# Surrogate-model predictions for real and hypothetical materials

ML-r2SCAN with HSE06 band edges run on Li2Cd2S3 (R-3m), Cd on Li's site (remark: further charges may be stable) finished: (0/-1) defect level above the top of the valence band = 2.55 eV
ML-r2SCAN with HSE06 band edges run on YInF6 (Fm-3m), In on the Y site (remark: further charges may be stable) finished: (0/-1) defect level above the top of the valence band = 7.28 eV
ML-r2SCAN with HSE06 band edges run on ZnZrN2 (I41/amd), Zn on the Zr site (remark: further charges may be stable) finished: (0/-1) defect level above the top of the valence band = 0.00 eV
ML-HSE06 run on GST124 (R3m), Ni-for-Ge substitution (remark: further charges may be stable) finished: (0/-1) defect level above the top of the valence band = 0.19 eV
ML-HSE06 run on strontium trisulfide (P-421m), I-for-S substitution (remark: further charges may be stable) finished: (0/-1) defect level above the top of the valence band = 1.56 eV
ML-r2SCAN with HSE06 band edges run on CaIrVO6 (C2/c), Pd-for-O substitution (remark: further charges may be stable) finished: (0/-1) defect level above the top of the valence band = 1.31 eV
ML-r2SCAN with HSE06 band edges run on SrYF5 (C2/c), Ta-for-Y substitution (remark: further charges may be stable) finished: (0/-1) defect level above the top of the valence band = 8.60 eV
ML-DD-RSH-CAM run on Ba3Al2P4 (C2/c), Al on Ba's site (remark: further charges may be stable) finished: (0/-1) defect level above the top of the valence band = 1.51 eV
ML-HSE06 run on silver(I) sulfide (P43212), Ag monovacancy (remark: further charges may be stable) finished: (0/-1) defect level above the top of the valence band = 0.03 eV
ML-HSE06 run on Ba2TiO4 (P21/c), Nb on Ti's site (remark: further charges may be stable) finished: (0/-1) defect level above the top of the valence band = 4.81 eV
ML-r2SCAN with HSE06 band edges run on Sc2O3 (R-3c), Co on Sc's site (remark: further charges may be stable) finished: (0/-1) defect level above the top of the valence band = 2.69 eV
ML-HSE06 run on AgCrSnSe2S2 (Imm2), S monovacancy (remark: further charges may be stable) finished: (0/-1) defect level above the top of the valence band = 0.96 eV
ML-r2SCAN with HSE06 band edges run on HfOS (P213), Al on Hf's site (remark: further charges may be stable) finished: (0/-1) defect level above the top of the valence band = 0.64 eV
ML-r2SCAN+rVV10 with HSE06 band edges run on ordered Mg0.25Zn0.75Te (Pmn21), Mg monovacancy (remark: further charges may be stable) finished: (0/-1) defect level above the top of the valence band = 0.40 eV
ML-DD-RSH-CAM run on La2Pd2O5 (P42/m), H interstitial defect (remark: further charges may be stable) finished: (0/-1) defect level above the top of the valence band = 2.96 eV
ML-r2SCAN with HSE06 band edges run on copper thiocyanate (R3m), P-for-S substitution (remark: further charges may be stable) finished: (0/-1) defect level above the top of the valence band = 1.10 eV
ML-r2SCAN with HSE06 band edges run on Cu2CdSnSeS3 (P1), Tb on Sn's site (remark: further charges may be stable; 4f levels left out) finished: (0/-1) defect level above the top of the valence band = 0.03 eV
ML-HSE06 run on ordered Cs0.5RbNa0.5Te (P2/m), Cs monovacancy (remark: further charges may be stable) finished: (0/-1) defect level above the top of the valence band = 0.56 eV
ML-HSE06 run on PtAu2MoO6 (C2), Si-for-Mo substitution (remark: further charges may be stable) finished: (0/-1) defect level above the top of the valence band = 0.35 eV
ML-r2SCAN with HSE06 band edges run on BaCu2TiS4 (I222), Ba on the Cu site (remark: further charges may be stable) finished: (0/-1) defect level above the top of the valence band = 1.53 eV
ML-r2SCAN+rVV10 with HSE06 band edges run on SnS2 (P-3m1), Er on Sn's site (remark: further charges may be stable; 4f levels left out) finished: (0/-1) defect level above the top of the valence band = 0.57 eV
ML-HSE06 run on Cs2LaSmS4 (Pmma), Cs vacancy (remark: further charges may be stable; 4f levels left out) finished: (0/-1) defect level above the top of the valence band = 0.34 eV
ML-r2SCAN with HSE06 band edges run on Mg2CaTe2S (Cmc21), S monovacancy (remark: further charges may be stable) finished: (0/-1) defect level above the top of the valence band = 3.16 eV
ML-DD-RSH-CAM run on SrMgSbF (P4/nmm), Sb on the F site (remark: further charges may be stable) finished: (0/-1) defect level above the top of the valence band = 1.82 eV